Estimated by a model fitted to DFT

{"formula": "wurtzite AlN", "sg": "P63mc", "case": "Ga on Al's site next to interstitial vanadium (V, which isn't a vacancy)", "xc": "ML-predicted HSE06", "remark": "shallow levels aren't counted", "double donor level (2+/+) above Ev [eV]": 2.73}